crystal	space group	system	method	remark	result
tetragonal Hf₂Ni₄Pt₉	I4/m, no. 87	-	ML-r²SCAN	-	formation energy -0.56 eV per atom
tetragonal VAl₄S₄	I-4, no. 82	-	ML-HSEsol	-	estimated band gap 1.43 eV
amorphous SiO2–SrO–TiO2 (87 mol% SiO2, 8 mol% SrO, 5 mol% TiO2)	-	-	ML-r²SCAN+rVV10	a learned potential made the glass	density 2.48 g/cm³
CrGaCoO5	Cc	at 300 K	ML-r²SCAN+U	-	isotopically pure lattice thermal conductivity 16.4 W/(m K)
amorphous Ti₀.₆₁Ta₀.₂Al₀.₁₉O₂.₀₀₅	-	-	ML-r²SCAN+rVV10	a learned potential made the glass	density 4.83 g/cm³
ML SnS₂ on a Cu(111) electrode	-	-	ML-r²SCAN+rVV10 with HSE06 band edges	this method failed a lab check	electron barrier 0.25 eV
monoclinic Sr₃GaTeO₇	Cm, no. 8	-	ML-r²SCAN	-	bulk modulus 104 GPa
P4/mbm Nb₃B₂(100) contact to P-3m1 BaMg₂Sb₂(0001)	-	-	ML-r²SCAN+rVV10 with HSE06 band edges	this method failed a lab check	electron barrier 0.27 eV
triclinic LiYFe₂Zr₂N₆	P-1, no. 2	-	ML-r²SCANh	-	static dielectric constant 31.5
cubic Ba₂InVO₆	Fm-3m, no. 225	Ba-site La	ML-HSE	further charges may be stable	transition level above valence band (+1/0) 2.65 eV
monoclinic Cu₃VO₆	C2/m, no. 12	Cu-site Tl	ML-HSE	further charges may be stable	transition level above valence band (0/-1) 1.36 eV
monoclinic Sr₂ZnTeO₆	C2/m, no. 12	-	ML-r²SCAN	-	static dielectric constant 17.1
Fm-3m Al(100) on Pmn21 Cu2HgSiS4(110)	-	-	ML-r²SCAN+rVV10 with HSE06 band edges	this method failed a lab check	electron barrier 0.47 eV
tetragonal Sn₉C₃N₂	I-4m2, no. 119	-	ML-r²SCAN	-	bulk modulus 56 GPa
tetragonal FeNi₁₁Al₄	I4/mmm, no. 139	-	ML-r²SCAN+rVV10	-	formation energy -0.42 eV per atom
anti-rutile-type Ti₂N(111) with a Co(0001) overlayer	-	-	ML-r²SCAN+rVV10	this method failed a lab check	work of separation 3.45 J/m²